Au$_3$Ni$_4$O$_{12}$Y (Im$\bar{3}$) / ML-r²SCAN+U / G 85 GPa
Pd$_9$TaTi$_6$ (P4/mmm) / ML-r²SCAN / G 53 GPa